Estimates for ideal, clean interfaces

| Formula | Theory | Remark | Result |
|---|---|---|---|
| InGaAs2(100) [zincblende (110)] deposited on PbS(100) | estimated r2SCAN+rVV10 | - | work of separation per unit area 0.4 J m⁻² |
| Li(110) deposited on Pd2B(010) | estimated r2SCAN+rVV10 | - | work of separation per unit area 2.58 J m⁻² |
| Ta2Si(211) deposited on Si(111) | estimated r2SCAN+rVV10 | this method failed a lab check: work of separation | work of separation per unit area 3.25 J m⁻² |
| Hf(0001) deposited on SrCN2(01-12) | estimated r2SCAN+rVV10 | this method failed a lab check: work of separation | work of separation per unit area 1.33 J m⁻² |
| CaTiO3(001) deposited on SiGe(110) | estimated r2SCAN+rVV10 | - | work of separation per unit area 1.77 J m⁻² |
| TiN(001) in contact with NbSi2(11−21) | estimated r2SCAN+rVV10 | this method has passed no lab check, and failed one on pairs that react | interface separation energy 2.28 J m⁻² |
| YGe3(010) deposited on hexagonal Co(0001) | estimated r2SCAN+rVV10 | - | work of separation per unit area 3.65 J m⁻² |
| Pm-3m YPd3(110) on Pm-3n Mo3Ge(110) | estimated r2SCAN+rVV10 | - | work of separation per unit area 4.35 J m⁻² |
| R-3m PdCoO2(01-15) on P4/mmm K2PtCl4(001) | estimated r2SCAN+rVV10 | this method failed a lab check: work of separation | work of separation per unit area 0.8 J m⁻² |
| SrSi6N8(010) deposited on LaCuOSe(101) | estimated r2SCAN+rVV10 | - | work of separation per unit area 1.63 J m⁻² |
| CaIn2P2(0001) deposited on hexagonal CdS(11-20) | estimated r2SCAN+rVV10 | - | work of separation per unit area 1.07 J m⁻² |
| tetragonal MoO2(101) deposited on PrCd(110) | estimated r2SCAN+rVV10 | - | work of separation per unit area 2.55 J m⁻² |